Estimates for ideal, clean interfaces

| Compound | Functional | Remark | Interfacial work of separation [J/m^2] |
|---|---|---|---|
| fcc Pt(111) on top of rhombohedral ScBO<sub>3</sub>(10-14) | ML-r²SCAN+rVV10 | this method failed a lab check: work of separation | 0.94 |
| cubic K<sub>2</sub>O(111) on top of hexagonal Na<sub>3</sub>Sb(0001) | ML-r²SCAN+rVV10 | - | 0.54 |
| tetragonal AgTcO<sub>4</sub>(112) on top of orthorhombic YF<sub>3</sub>(101) | ML-r²SCAN+rVV10 | - | 0.68 |
| tetragonal YB<sub>4</sub>(100) on top of hexagonal TaSi<sub>2</sub>(10-11) | ML-r²SCAN+rVV10 | - | 2.45 |
| RuAl(110) on Al-ended AlB2(0001) (aluminium diboride structure) | ML-r²SCAN+rVV10 | this method has passed no lab check, and failed one on pairs that react | 4.27 |
| P63/mmc Pm(0001) on P63mc GaN(0001)B | ML-r²SCAN+rVV10 | this method failed a lab check: work of separation | 3.26 |
| cubic TaC(100) on top of cubic FeNi<sub>3</sub>(100) | ML-r²SCAN+rVV10 | - | 3.3 |
| Pm-3m LuPd(100) on Fm-3m ZrN(100) | ML-r²SCAN+rVV10 | - | 3.25 |